Values estimated by a neural network for possibly hypothetical materials (not simulated directly):

With ML-r²SCAN, we obtain for VNb2Sn6 intermetallic (C222, no. 21) a stiffness coefficient c66 of 69.8 GPa.
With ML-r²SCAN, we obtain for the vanadium tungsten silicide VW2Si6 (C222, no. 21) a stiffness coefficient c66 of 172.8 GPa.
Calculations on wurtz-stannite copper cadmium tin sulfide with ML-r²SCAN yield a stiffness coefficient c66 of 23.0 GPa.
With ML-r²SCAN, we obtain for HfH2Pd4Se4 (Pm, no. 6) a stiffness coefficient c66 of 23.8 GPa.